CdAg2GeTe2S2 in Fmm2 / ML-r2SCAN+rVV10 / characteristic Debye temperature Θ: 178 K
Rh2SnSi2 in C2/m / ML-DFT (r2SCAN) / characteristic Debye temperature Θ: 366 K